Surrogate-model predictions for real and hypothetical materials.

compound, space group, system, method, remark, result
B2PS(10-11), #164, from the bulk band edges, ML-r2SCAN+rVV10, -, ionization potential 5.39 eV
Au, Fm-3m, dilute Co solute, ML-r²SCAN, -, heat of solution from its element 0.64 eV
K2O3Ti, #63, Au on the Ti site (Au_Ti), ML-HSE06, further charges may be stable, transition level above valence band (+1/0) 1.36 eV
(NH4)7SbH4(TeCl6)4, P-43m, -, ML-HSE06+D3, -, predicted band gap 2.79 eV
BeO6SbSr2, #194, -, ML-HSE06, -, predicted band gap 0.00 eV
In0.8125Ga0.1875As/InAs0.9375Sb0.0625 on In0.75Al0.25As(001), -, -, ML-HSE06 + spin-orbit coupling, this method failed a lab check, electron barrier from the first layer into the second -0.03 eV
MnNb2Se6, #12, -, ML-r2SCAN+rVV10, -, predicted band gap 0.00 eV
AsCa2CdP, #36, -, ML-r2SCAN+rVV10, -, predicted band gap 1.38 eV
single-layer ZrNCl in contact with graphite, -, -, ML-r2SCAN+rVV10, -, unrelaxed work of separation 0.29 J/m²
FeO2Tl, #46, -, ML-r2SCANh, -, electronic permittivity 5.61
C2H2K2N8O5, #52, -, ML-r2SCAN+rVV10, -, predicted band gap 3.08 eV
As4Eu3Pd3Zn, #47, -, ML-r²SCAN, -, predicted band gap 0.00 eV
"Te–Y–O glass (23.3 at.% Te, 12 at.% Y and 64.7 at.% O)", -, -, ML-r2SCAN+rVV10, a learned potential made the glass, Young's modulus 52.1 GPa
AsGdSe4, #10, -, ML-r2SCAN+rVV10, -, shear modulus 15.1 GPa
Y4PtSn8, Pmm2, -, ML-r²SCAN, -, predicted band gap 0.00 eV
Hf2Al, I4/mcm, -, ML-r²SCAN, -, plasma frequency 3.84 eV